Estimates, from a fitted model

Columns: ML-estimated static dielectric constant; ML-estimated thermal conductivity k [W/m·K]
Ba2ErTaO6: 32.5 3.26
Fe2Mo3Se8: 16.9 4.92
PbSn0.26Ti0.74O3: 296 1.49
Ba1.6Sr0.4HoNbCe0.018O6.04: 38.5 2.10
Y0.95Er0.05PO4: 8.1 8.5
Ba2YbNb0.6N0.4Ce0.018O6.036: 25.9 2.29
Mg4NdSc3O10: 16.9 2.93
monoclinic Zn3S4Cl2O10 (C2/m): 7.4 1.82